* cubic MnRh₂S₄ (100) (Fd3̄m, cubic), from the bulk band edges: ML-DFT-HSE06 E_vac − E_VBM 6.21 eV
* triclinic C₇H₈ClNO₆ (100) (P1̄, triclinic), from the bulk band edges: ML-DFT-HSE06 E_vac − E_VBM 7.17 eV
* orthorhombic La₆Ti₂SbIN₂O₈ (001) (Imma, orthorhombic), from the bulk band edges: ML-DFT-r2SCAN E_vac − E_VBM 3.40 eV
* Mg2GaAsN4 (Pmn21), (010) surface, from the bulk band edges: ML-DFT-r2SCAN E_vac − E_VBM 4.84 eV
* triclinic CoSbO₄ (001) (P1̄, triclinic), from the bulk band edges: ML-r2SCAN+U E_vac − E_VBM 7.77 eV
* orthorhombic Be₂Bi₂RuO₇ (010) (Fmmm, orthorhombic), from the bulk band edges: ML-DFT-r2SCAN E_vac − E_VBM 4.53 eV
* tetragonal PtSb₂S₄ (110) (P4/ncc, tetragonal), from the bulk band edges: ML-r2SCAN+rVV10 E_vac − E_VBM 4.86 eV
* monoclinic AgZnGaSe₃ (010) (Cm, monoclinic), from the bulk band edges: ML-DFT-HSE06 E_vac − E_VBM 5.63 eV
* trigonal CaCd₂As₂ (0001) (P3̄m1, trigonal), from the bulk band edges: ML-DFT-HSE06 E_vac − E_VBM 4.21 eV
* monoclinic InAlSe₃ (010) (Cm, monoclinic), from the bulk band edges: ML-r2SCAN+rVV10 E_vac − E_VBM 5.80 eV
* ScAsS4 (Fdd2), (310) surface, from the bulk band edges: ML-r2SCAN+rVV10 E_vac − E_VBM 6.67 eV
* monoclinic ZrOSe (111) (C2, monoclinic), from the bulk band edges: ML-DFT-HSE06 E_vac − E_VBM 6.23 eV
* orthorhombic GeH₂ (100) (Pnma, orthorhombic), from the bulk band edges: ML-DFT-r2SCAN E_vac − E_VBM 5.93 eV
* K4Na3Sc3S8 (R-3m), (10-11) surface, from the bulk band edges: ML-DFT-HSE06 E_vac − E_VBM 4.58 eV
* tetragonal AgNa₂PSe₄ (101) (I4̄2m, tetragonal), from the bulk band edges: ML-DFT-r2SCAN E_vac − E_VBM 4.29 eV
* ZnNiSi2O6 (C2/c), (111) surface, from the bulk band edges: ML-r2SCAN+rVV10 E_vac − E_VBM 6.91 eV
* monoclinic Tb₂Te₄O₁₁ (130) (C2/c, monoclinic), from the bulk band edges: ML-DFT-r2SCAN (remark: 4f levels left out) E_vac − E_VBM 6.16 eV
* Na2ZnCl4 (Pna21), (310) surface, from the bulk band edges: ML-DFT-HSE06 E_vac − E_VBM 8.24 eV
* tetragonal RbSrF₃ (312) (I4₁/a, tetragonal), from the bulk band edges: ML-DFT-HSE06 E_vac − E_VBM 8.33 eV
* triclinic ZnPbF₄ (001) (P1̄, triclinic), from the bulk band edges: ML-DFT-HSE06 E_vac − E_VBM 7.64 eV
* monoclinic Na₂SiO₃ (001) (P2₁/c, monoclinic), from the bulk band edges: ML-DFT-r2SCAN E_vac − E_VBM 5.36 eV
* tetragonal Zn₂SnGeSb₄ (112) (I4̄, tetragonal), from the bulk band edges: ML-DFT-r2SCAN E_vac − E_VBM 4.62 eV
* trigonal NaInSiF₆ (0001) (P312, trigonal), from the bulk band edges: ML-DFT-HSE06 E_vac − E_VBM 6.70 eV
* monoclinic Ca₂RuF₈ (110) (C2/m, monoclinic), from the bulk band edges: ML-DFT-HSE06 E_vac − E_VBM 7.95 eV
* monoclinic Cs₂SrGeO₄ (102̄) (P2₁, monoclinic), from the bulk band edges: ML-DFT-r2SCAN E_vac − E_VBM 3.78 eV
* orthorhombic Ni₃SnO₅ (010) (Pca2₁, orthorhombic), from the bulk band edges: ML-r2SCAN+U E_vac − E_VBM 6.08 eV
* InGa3O6 (P-1), (001) surface, from the bulk band edges: ML-DFT-HSE06 E_vac − E_VBM 8.29 eV
* monoclinic BaSrAlPO₆ (010) (Cc, monoclinic), from the bulk band edges: ML-DFT-HSE06 E_vac − E_VBM 6.96 eV
* tetragonal Cu₂ZnSiTe₄ (101) (I4̄2m, tetragonal), from the bulk band edges: ML-r2SCAN+rVV10 E_vac − E_VBM 4.86 eV
* orthorhombic GeSe₂ (100) (Fdd2, orthorhombic), from the bulk band edges: ML-DFT-HSE06 E_vac − E_VBM 6.52 eV
* triclinic C₂₈H₂₄O₄S₄ (101) (P1̄, triclinic), from the bulk band edges: ML-r2SCAN+rVV10 E_vac − E_VBM 5.45 eV
* double perovskite Ca₂CoTaO₆ (102), from the bulk band edges: ML-r2SCAN+U E_vac − E_VBM 6.47 eV